Calculated results with some random noise added

Calculations on the C_O-H_i pair in Hf0.5Zr0.5O2 in hafnia's polar orthorhombic form, with Hf and Zr in alternate (001) planes with approximate HSE06 yield a complex binding energy, C_O(-2) + H_i(-1) → C_O–H_i(-3) of -0.34 eV.
With approximate r2SCAN, we obtain for Al_Si with a neighbouring V_Si in charge state -1 in SiC (space group P63mc) (4H, unpaired electrons: 2) a migration barrier (within the (0 0 1) plane) of 4.33 eV.
Calculations on the +1 state of mobile interstitial Mn in SiGe (ordered zinc-blende, unpaired electrons: 4) with approximate HSE06 yield a rate-limiting migration barrier (in all three dimensions) of 1.03 eV.
Calculations on Zn(Ga) diffusing via V(Ga) [-4] in β-Ga2O3 with approximate HSE06 (remark: The guest and the vacancy have formal charges of one sign, so they may repel, and be kept together only by the definition) yield a kinetic barrier to long-range diffusion (along [0 0 1]) of 2.25 eV.
With approximate HSE06, we obtain for the O-on-N substitution directly beside C on the Si sublattice in β-Si3N4 a pair binding energy at total charge +1 of 1.41 eV.
Calculations on a single N atom replacing O directly beside S substituting for O in α-quartz SiO2 (space group P3221) with approximate HSE06 yield a binding energy for N_O(-1) + S_O(0) → N_O–S_O(-1) of 0.14 eV.
Calculations on a single Si vacancy directly beside one B atom in place of a host Si atom in diamond cubic Si with approximate HSE06 yield a 0/-1 thermodynamic level (from VBM) of 0.95 eV.
Calculations on Nb substituting for Sn and the Sb_Sn substitutional defect side by side in rutile SnO2 with approximate HSE06 yield a +2/+1 ionization level above the VBM of 2.62 eV.
Calculations on the nearest-neighbour configuration of one Fe atom in place of a host Ga atom and substitutional Be on the Ga site in wurtzite GaN with approximate HSE06 yield a fixed-charge binding energy for Be_Ga(-1) + Fe_Ga(0) → Be_Ga–Fe_Ga(-1) of -0.29 eV.
Calculations on the 1NN complex of a vacant Ga site with Te occupying one P site in 3C-GaP with approximate HSE06 (remark: v_Ga can rearrange into a lower defect) yield a fixed-charge binding energy for Te_P(+1) + v_Ga(-1) → Te_P–v_Ga(0) of 1.53 eV.
With approximate HSE06, we obtain for Be on the B sublattice and Si at a site normally held by B on neighbouring sites in zinc-blende BAs a neutral binding energy of 2.44 eV.
With approximate HSE06, we obtain for Ga at a Sb site paired with a Si_Sb substitution in zinc-blende GaSb (space group F-43m) a binding energy (attraction positive) for Ga_Sb(-2) + Si_Sb(-1) → Ga_Sb–Si_Sb(-3) of -0.4 eV.
With approximate HSE06, we obtain for a complex of Ge substituting for La and a vacant La site in hexagonal La2O3 (space group P-3m1) (remark: the host may rearrange around Ge_La–v_La(0); Ge_La–v_La can rearrange into a lower defect) a transition level above valence band (0/-2) of 1.56 eV.
With approximate HSE06, we obtain for one Nb atom in place of a host Mo atom with the Cl_S substitutional defect as its nearest neighbour in 2H-MoS2 (space group P63/mmc) a binding energy (positive if they attract) (between neutral defects) of 1.18 eV.
With approximate HSE06, we obtain for the V_O-V_O pair in rutile GeO2 (space group P42/mnm) (remark: at or just beyond a band edge in HSE06) a thermodynamic charge transition level (0/-2) from the valence band of 3.54 eV.
Calculations on interstitially diffusing Ni in charge state 0 in hafnon, HfSiO4 with approximate r2SCAN yield a diffusion barrier (along [0 0 1]) of 0.19 eV.